AcPd4Pt8 (I4/mmm, #139)
functional: ML-r2SCAN
bulk modulus B0: 193 GPa

Na2VPt3 (P-1)
functional: ML-r2SCAN
bulk modulus B0: 92 GPa

In5Mn5Ge6 (Amm2, #38)
functional: ML-r2SCAN
bulk modulus B0: 59 GPa

Zr4RhZn (P4/mmm, #123)
functional: ML-r2SCAN
bulk modulus B0: 119 GPa

CsYBe2F8 (P1, #1)
functional: ML-r2SCAN
bulk modulus B0: 34 GPa

V4Cr2Mn3 (P-3m1, #164)
functional: ML-r2SCAN
bulk modulus B0: 96 GPa

MnCr3(CO4)4 (Pm)
functional: ML-r2SCAN+U
bulk modulus B0: 55 GPa

La2SnAs4 (P-4m2)
functional: ML-r2SCAN+rVV10
bulk modulus B0: 69 GPa

Y2RuGa3 (P63/mmc)
functional: ML-r2SCAN
bulk modulus B0: 106 GPa

Co2Ni (Immm, #71)
functional: ML-r2SCAN
bulk modulus B0: 217 GPa

Sr2Hf2Nb3Zn14Fe3 (P4/mmm, #123)
functional: ML-r2SCAN
bulk modulus B0: 91 GPa

Y2CrPt4Ge3 (P-4m2, #115)
functional: ML-r2SCAN
bulk modulus B0: 143 GPa